These calculated values have been blurred a little, so none is exact

Si occupying one Ga site and a single C atom replacing O on neighbouring sites in monoclinic Ga2O3 was studied in approximate HSE06 (remark: C_O–Si_Ga(+5) may not be converged), where its binding energy (positive if they attract) (Fermi level at mid-gap) equals -0.68 eV. Within approximate HSE06, Si substituting for Y next to Si substituting for Y in bixbyite Y2O3 is found to have a position of the +3/+2 level above the VBM of 0.98 eV. The B-on-Ga substitution immediately neighbouring Sn on the Ga sublattice in wurtzite GaN (space group P63mc) was studied in approximate HSE06, where its binding energy evaluated at the valence band's top equals 0.19 eV. Be on B's site next to Si on As's site in c-BAs was studied in approximate HSE06, where its binding energy of the neutral pair equals -0.3 eV. An empty O lattice site as a nearest neighbour of one Na atom in place of a host Zn atom in wurtzite ZnO (space group P63mc) was studied in approximate HSE06 (remark: a level of Na_Zn may be missing), where its fixed-charge binding energy for Na_Zn(-1) + v_O(0) → Na_Zn–v_O(-1) equals -0.28 eV. Substitutional In on the Ge sublattice diffusing with a Ge vacancy, q = -1 in Ge (space group Fd-3m) (diamond-cubic) was studied in approximate r2SCAN (remark: At the lowest form or the saddle a carrier is only weakly bound, and spreads over much of the supercell), where its migration barrier (in all three dimensions) equals 1.23 eV. Within approximate HSE06, F on O's site next to F on O's site in litharge-type SnO is found to have a complex binding energy with E_F at mid-gap of 0.12 eV. Within approximate HSE06, Y at a site normally held by La paired with one Y atom in place of a host La atom at nearest-neighbour distance in A-La2O3 is found to have a pair binding energy at total charge 0 of 0.11 eV.